Calculated results with some random noise added

Q: What does approximate HSE06 give for the W_In–V_In pair in bixbyite In2O3 (Ia-3, #206)?
A: The complex binding energy ((W_In–V_In)⁰ formed from W_In⁺³ + V_In⁻³, energy cost of separating the pair) is 3.87 eV.

Q: What does approximate HSE06 give for migration of the Hf interstitial in diamond-cubic Si (Fd-3m, #227) (q=0, unpaired electrons: 2) (remark: If the spin changes on the way, to 0 unpaired electrons, the barrier in HSE06 could be as low as 2.17 eV)?
A: The 3D migration barrier is 2.24 eV.

Q: What does approximate HSE06 give for Ca on Al's site next to Ga on Al's site in alpha-Al2O3 (R-3c)?
A: The complex binding energy ((Ca_Al–Ga_Al)⁺² formed from Ca_Al⁺² + Ga_Al⁰, energy cost of separating the pair) is 0.14 eV.

Task: estimate the approximate HSE06 result for the Si_Hf–Cu_i pair in m-HfO2.
Answer: transition level ε(+3/+2) measured from the VBM 0.61 eV